{"compound": "GaP/Al0.6875Ga0.3125As on Zn0.6875Cd0.3125Se(001)", "method": "ML-HSE06+SOC", "remark": "this method failed a lab check", "CBO (Al0.6875Ga0.3125As − GaP) [eV]": 0.31}
{"compound": "YSb on AlN(10-10)", "method": "ML-r²SCAN with HSE06 band edges", "remark": "this method failed a lab check", "Φ_Bn [eV]": 2.46}
{"compound": "PdCu6", "space_group": "R-3m", "system": "(10-17) facet", "method": "ML-RPBE", "E_ads of CO (RPBE) [eV]": -0.95}
{"compound": "BaCa2O3", "space_group": "P21/m", "system": "nitrogen dopant on an oxygen site", "method": "ML-r²SCAN with HSE06 band edges", "remark": "further charges may be stable", "(0/-) CTL above the VBM [eV]": 2.15}
{"compound": "InAlP2(001)/iridium monosilicide interface", "method": "ML-r2SCAN", "interfacial energy σ [J/m^2]": 1.30}
{"compound": "KTaB2O6", "space_group": "Pna21", "system": "(100) facet, from the bulk band edges", "method": "ML-r2SCAN", "VBM depth below vacuum [eV]": 7.51}
{"compound": "HfPt gate electrode on amorphous zirconia", "method": "ML-r2SCAN", "remark": "a learned potential made the glass", "ideal work of separation with unrelaxed surfaces [J/m^2]": 3.83}
{"compound": "Zr2ZnIn5", "space_group": "Pbam", "method": "ML-r2SCAN", "G [GPa]": 43.8}
{"compound": "indium(101)/Zr-terminated strontium zirconate (010)", "method": "ML-r²SCAN+rVV10 with HSE06 band edges", "Φ_Bn [eV]": 1.58}
{"compound": "In0.6875Ga0.3125As/In0.625Al0.3125Ga0.0625As on InP(110)", "method": "ML-HSE06+SOC", "remark": "this method failed a lab check", "VBO (In0.6875Ga0.3125As − In0.625Al0.3125Ga0.0625As) [eV]": 0.19}
{"compound": "La3AlGe3Au", "space_group": "P21/m", "method": "ML-r2SCAN", "bulk elastic modulus [GPa]": 73}
{"compound": "MgTe", "space_group": "F-43m", "system": "copper dopant on a magnesium site, in the growth that favours it most", "method": "ML-r²SCAN+rVV10 with HSE06 band edges", "remark": "further charges may be stable", "ΔH_f (E_F = E_VBM + E_g/2) [eV]": 0.35}
{"compound": "Na2Hf(BO3)2", "space_group": "R-3", "method": "ML-r2SCAN", "m_h* [m_e]": 2.70}
{"compound": "a-B0.66Mg0.24Si0.1O1.04N0.26", "method": "ML-r2SCAN", "remark": "a learned potential made the glass", "static dielectric constant": 5.61}
{"compound": "AgInGeTe4", "space_group": "I-4", "system": "barium interstitial defect, in the growth that favours it most", "method": "ML-r²SCAN+rVV10 with HSE06 band edges", "remark": "further charges may be stable", "ΔH_f (E_F = E_VBM + E_g/2) [eV]": 2.77}
{"compound": "Te2SeS3N3O21", "space_group": "C2/m", "method": "ML-r²SCAN+rVV10", "ΔH_f [eV/atom]": -0.91}